Task: estimate the ML-r²SCAN+rVV10 and HSE06 result for C4H10F2FeCo2 (C2/c).
Answer: electronic permittivity 3.08

Task: estimate the ML-DFT-HSE06 result for Na2BeSiO4 (Imm2).
Answer: electronic permittivity 2.45

Q: What does ML-DFT-HSE06 give for Ag3CoCl6 (P21/c)?
A: The electronic permittivity is 5.03.

Q: What does ML-DFT-r2SCAN give for Re2Si2Ge5Os3O3 (P-1)?
A: The electronic permittivity by r2SCAN is 15.2.

Task: estimate the ML-DFT-r2SCAN result for Al3AsSe6 (P-1).
Answer: electronic permittivity by r2SCAN 6.22

Task: estimate the ML-DFT-HSE06 result for BaMg2Ti2Sb2O10 (Cm).
Answer: electronic permittivity 4.24

Q: What does ML-DFT-r2SCAN give for Al10Zn2Si5Hg3As20 (Fmm2)?
A: The electronic permittivity by r2SCAN is 10.4.

Task: estimate the ML-r²SCANh result for BiAsS3 (Pnma).
Answer: electronic permittivity 10.9

Task: estimate the ML-r²SCAN+U and HSE06 result for CoGaF5 (C2/c).
Answer: electronic permittivity 2.22

Q: What does ML-DFT-r2SCAN give for RbNa3Lu4Hf2O12 (C2/m)?
A: The electronic permittivity by r2SCAN is 3.33.

Task: estimate the ML-DFT-HSE06 result for Ba2Sr2BeO5 (P21/m).
Answer: electronic permittivity 3.51

Task: estimate the ML-DFT-r2SCAN result for euclase (BeAlSiO4(OH)).
Answer: electronic permittivity 2.75

Q: What does ML-DFT-r2SCAN give for AlScF6 (R-3)?
A: The electronic permittivity by r2SCAN is 2.05.

Task: estimate the ML-DFT-r2SCAN result for Al3AsS3 (Pc).
Answer: electronic permittivity 5.24

Task: estimate the ML-DFT-r2SCAN result for Ca3AlP10 (P63mc).
Answer: electronic permittivity 8.3

Q: What does ML-HSE06, on the structure from r²SCAN+U give for KNaV4O9·2H2O (C2/c)?
A: The electronic permittivity is 3.13.

Q: What does ML-DFT-HSE06 give for SrGaAlS4 (I-4)?
A: The electronic permittivity is 4.42.

Task: estimate the ML-DFT-r2SCAN result for Ga3AlTeSe3 (P3m1).
Answer: electronic permittivity by r2SCAN 6.97

Task: estimate the ML-DFT-r2SCAN result for Lu3CuNb4N12 (P1).
Answer: electronic permittivity 12.8

Task: estimate the ML-DFT-HSE06 result for V2CTe10 (P21212).
Answer: electronic permittivity 12.0

Q: What does ML-DFT-HSE06 give for CaBON (P21/c)?
A: The electronic permittivity is 3.45.

Task: estimate the ML-DFT-r2SCAN result for La6Ga11NbO28 (C2).
Answer: electronic permittivity 3.83

Task: estimate the ML-DFT-HSE06 result for Tl2PbTeCl2 (I4/mmm).
Answer: electronic permittivity 7.86

Q: What does ML-DFT-HSE06 give for Tb3YH12Se9O3 (P-1)?
A: The electronic permittivity is 4.62.